These calculated values have been blurred a little, so none is exact

α-quartz silicon dioxide (space group P3$_2$21), P-Mg pair (P$_\text{Si}$–Mg$_\text{Si}$); approximate HSE06; binding energy of the complex (energy cost of separating the pair) for Mg$_\text{Si}^{-}$ + P$_\text{Si}^{+}$ → (Mg$_\text{Si}$-P$_\text{Si}$)$^{0}$ 2.32 eV
alpha-germanium, Ga-Al pair (Ga$_\text{Ge}$–Al$_\text{Ge}$); approximate HSE06 (remark: Al_Ge–Ga_Ge(0) may not be converged; Al_Ge–Ga_Ge(-1) may not be converged); (0/-) charge transition level above the VBM -0.43 eV
tetragonal stannous oxide, Ag diffusing interstitially, q=+1; approximate r2SCAN; migration barrier in the (0 0 1) plane 0.62 eV
zinc-blende indium(III) phosphide, migration of the As$_\text{P}$–V$_\text{P}$ pair, q=-1; approximate r2SCAN; E$_m$ (3D) 2.29 eV
HfZrO4 (space group Pc), F on O's site next to a vacancy of Zr, an ordered alloy; approximate HSE06 (remark: F_O–v_Zr can rearrange into a lower defect; v_Zr can rearrange into a lower defect); binding energy of the complex (energy cost of separating the pair) for E$_F$ at the CBM 1.24 eV
zinc-blende GaAs (space group F-43m), Se on As's site next to Si on Ga's site; approximate HSE06; (2+/0) charge transition level above the VBM 1.49 eV
polar orthorhombic hafnium dioxide, migration of the Zr$_\text{Hf}$–V$_\text{Hf}$ pair, q=-4; approximate HSE06 (remark: The r2SCAN search in 96 sites also met a path whose top is at only about 2.3 eV); migration barrier in the (0 1 0) plane 2.82 eV
zinc-blende cadmium telluride, Mn diffusing interstitially, q=+2, unpaired electrons: 5; approximate r2SCAN (remark: The lowest form's or the saddle's largest moves, in the smaller cell and then in HSE06, add up to over 0.8 Å, so HSE06's value is less sure); E$_m$ (3D) 0.7 eV
cubic yttrium(III) oxide, Si-N pair (Si$_\text{Y}$–N$_\text{O}$); approximate HSE06 (remark: N_O–Si_Y(+5) has rearranged away from the named sites; N_O–Si_Y(+5) may not be converged); binding energy of the complex (energy cost of separating the pair) for N$_\text{O}^{4+}$ + Si$_\text{Y}^{+}$ → (N$_\text{O}$-Si$_\text{Y}$)$^{5+}$ 1.24 eV
β-Ga2O3 (space group C2/m), Ge on Ga's site next to In on Ga's site; approximate HSE06; binding energy of the complex (energy cost of separating the pair) for neutral pair from neutral constituents -0.15 eV
fcc metallic rhodium, migration of the Zr$_\text{Rh}$–V$_\text{Rh}$ pair; approximate r2SCAN; E$_m$ (3D) 1.82 eV
zinc-blende ZnTe, migration of the Al$_\text{Zn}$–V$_\text{Zn}$ pair, q=-1; approximate r2SCAN; E$_m$ (3D) 1.69 eV
zircon-type ZrSiO$_4$, Y-La pair (Y$_\text{Zr}$–La$_\text{Zr}$); approximate HSE06; binding energy of the complex (energy cost of separating the pair) for La$_\text{Zr}^{0}$ + Y$_\text{Zr}^{0}$ → (La$_\text{Zr}$-Y$_\text{Zr}$)$^{0}$ 0.74 eV
GaN (space group P63mc), Ti migration by the vacancy mechanism, wurtzite, on Ga's site, paired with a vacancy of Ga, charge -2; approximate HSE06; migration barrier in the (0 0 1) plane 2.51 eV
theta-aluminium oxide, Hf-F pair (Hf$_\text{Al}$–F$_\text{O}$); approximate HSE06; binding energy of the complex (energy cost of separating the pair) for F$_\text{O}^{+}$ + Hf$_\text{Al}^{-}$ → (F$_\text{O}$-Hf$_\text{Al}$)$^{0}$ 0.73 eV
monoclinic IGZO (space group P2/m), vacancy-N pair (V$_\text{In}$–N$_\text{O}$), an ordered alloy; approximate HSE06 (remark: N_O–v_In(+4) may not be converged; N_O(+4) may not be converged; the host may rearrange around v_In(0)); binding energy of the complex (energy cost of separating the pair) for N$_\text{O}^{4+}$ + V$_\text{In}^{0}$ → (N$_\text{O}$-V$_\text{In}$)$^{4+}$ 5.36 eV